Estimates, from a fitted model

ML-estimated refractive index
CuGa0.93In0.07Se2: 2.9
RbAg2Hg2I4Br3: 2.1
TaI5: 2.9
Nd4Ag4Ge3O14: 2.0
Cs3RhCl6: 1.7
Ho5.9Dy0.1WO12: 2.1
LaCl1.8F1.2: 1.7
CeAsS4: 2.4
Br3OAs: 2.0
cubic HfNiSn0.85Ge0.15 (F-43m): 4.1
monoclinic MgY2F8 (C2/m): 1.5
K2Sr(CO3)2: 1.6
Rb3ZnBr5: 1.6
Rb2MgH12Te2O14: 1.6
Ba2H8S3Cl2O12: 1.6
cubic Mg0.896Zn0.104O (Fm-3m): 1.8
FeH2PbO2F3: 1.9
Ba(ScTe2)2: 3.3
NaVCl6: 2.3
Rb2NiF4: 1.5
GeCdCl6: 1.8
Ni3(AuO3)2: 2.5
K0.99Na0.01FeS2O8: 1.7
BaNaF3: 1.5